# Learned estimates of DFT results for possibly hypothetical materials

formula  space group  system  functional  remark  (+/0) charge transition level above the VBM [eV]
Ba4MgSi2N6  Fddd  O on N's site  ML-HSE06  further charges may be stable  2.5
MnN₂O₄  P2₁/c  N-on-Mn antisite  ML-r2SCAN+rVV10 with HSE06 band edges  further charges may be stable  1.0